Machine-learning estimates, not calculations

With estimated HSE, we obtain for the $\mathrm{V_{Si}}$–$\mathrm{C_{i}}$ complex in diamond cubic silicon (Fd$\bar{3}$m, #227) a pair binding energy (neutral pair from neutral constituents, positive = bound) of 3.23 eV.